Machine-learning estimates for real and hypothetical materials.

* Ta3Au on CdS(10-10): ML-r²SCAN interface energy E_int 0.4 J m⁻²
* PtBi2 contact on ZnO(0001): ML-r²SCAN interface energy E_int 1.2 J m⁻²